Estimates, from a fitted model

Mn4Sn7 possesses an ML-estimated elastic constant C11 of 125 GPa.
ErTiW possesses an ML-estimated elastic constant C11 of 153 GPa.